Surrogate-model predictions

When the interface between Au(001) and Li2CO3(001) (zabuyelite structure) is calculated with estimated r²SCAN+rVV10 (remark: this method failed a lab check: a work of adhesion's change between two substrates), the interfacial work of separation is 0.45 J/m^2.

We ran estimated r²SCAN+rVV10 on BaCu4S3(010) grown on AgAlS2(110) and found that its interfacial work of separation is 0.49 J/m^2.

When TiRu(110) grown on Ta2Si(211) is calculated with estimated r²SCAN+rVV10, the interfacial work of separation is 4.85 J/m^2.

When MgF2(101) grown on SrMg2As2(10-11) is calculated with estimated r²SCAN+rVV10, the interfacial work of separation is 0.6 J/m^2.

When the interface between Fe(110) and V2C(111) (ζ-Fe2N structure) is calculated with estimated r²SCAN+rVV10 (remark: this method has passed no lab check, and failed one on pairs that react), the interfacial work of separation is 4.27 J/m^2.

When Ba2NF(10-14) grown on PrOBr(001) is calculated with estimated r²SCAN+rVV10, the interfacial work of separation is 0.4 J/m^2.

When the interface between Pt(111) and Nb2C(01−11) (anti-CdI2 structure) is calculated with estimated r²SCAN+rVV10 (remark: this method has passed no lab check, and failed one on pairs that react), the interfacial work of separation is 4.58 J/m^2.

We ran estimated r²SCAN+rVV10 on SrAgP(0001) grown on cubic BN(111)B and found that its interfacial work of separation is 1.73 J/m^2.

We ran estimated r²SCAN+rVV10 on HfGe2(010) grown on Cu2HgSiS4(010) (remark: this method failed a lab check: work of separation) and found that its interfacial work of separation is 1.26 J/m^2.

We ran estimated r²SCAN+rVV10 on P21/m V2O5(001) on P63/mmc WSe2(0001) and found that its interfacial work of separation is 0.23 J/m^2.

We ran estimated r²SCAN+rVV10 on YSe(100) grown on NbFeSb(110) (remark: this method failed a lab check: work of separation) and found that its interfacial work of separation is 1.85 J/m^2.

When R-3m Sb(0001) on Cmmm BiTi8O7(010) is calculated with estimated r²SCAN+rVV10, the interfacial work of separation is 0.94 J/m^2.

We ran estimated r²SCAN+rVV10 on PdTe(10-10) grown on CaAg(010) and found that its interfacial work of separation is 1.74 J/m^2.

When CuAu(001) grown on NdSe2(100) is calculated with estimated r²SCAN+rVV10 (remark: this method failed a lab check: work of separation), the interfacial work of separation is 1.68 J/m^2.

When Pb(111) on GaN(10−10) (wurtzite structure) is calculated with estimated r²SCAN+rVV10 (remark: this method failed its lab check), the interfacial work of separation is 0.95 J/m^2.

When YAg(100) grown on NbTe2(10-1) is calculated with estimated r²SCAN+rVV10, the interfacial work of separation is 1.84 J/m^2.

When PtSb(10-11) grown on BaMoO3(100) is calculated with estimated r²SCAN+rVV10, the interfacial work of separation is 1.42 J/m^2.

When P63/mmc Mg(10-10) on P213 PtAl(110) is calculated with estimated r²SCAN+rVV10, the interfacial work of separation is 2.59 J/m^2.

We ran estimated r²SCAN+rVV10 on Zn(0001) grown on ZnSnSb2(110) (remark: this method failed a lab check: work of separation) and found that its interfacial work of separation is 0.87 J/m^2.

When Pt(110) grown on NbIr3(110) is calculated with estimated r²SCAN+rVV10, the interfacial work of separation is 6.75 J/m^2.

When Ti2O3(01-12) grown on SiC(110) [F-43m] is calculated with estimated r²SCAN+rVV10 (remark: this method failed a lab check: work of separation), the interfacial work of separation is 2.35 J/m^2.

When Ce(001) on B-ended ZrB2(0001) (aluminium diboride structure) is calculated with estimated r²SCAN+rVV10 (remark: this method has passed no lab check, and failed one on pairs that react), the interfacial work of separation is 5.17 J/m^2.

When Pnma TiB(001) on Fm-3m Co(111) is calculated with estimated r²SCAN+rVV10, the interfacial work of separation is 4.58 J/m^2.

We ran estimated r²SCAN+rVV10 on R-3m PdCoO2(01-15) on Fm-3m Al(100) and found that its interfacial work of separation is 3.83 J/m^2.